Machine-learning estimates, not calculations

[estimated HSE] α-tin(II) oxide, nearest-neighbor Zn_Sn–Mo_Sn pair: binding energy of the complex for Fermi level in the middle of the gap (positive means attraction) = 0.85 eV